Rough figures, taken from calculations and perturbed at random

monoclinic HfO2 (P21/c), Sr on Hf's site next to interstitial H | approximate HSE06 (remark: the host may rearrange around Sr_Hf–H_i(+2); a lower state of Sr_Hf–H_i(+2) may be missing; the host may rearrange around Sr_Hf(+2)) | pair binding energy (Fermi level at the host's own trapped hole's level, positive = bound): -0.41 eV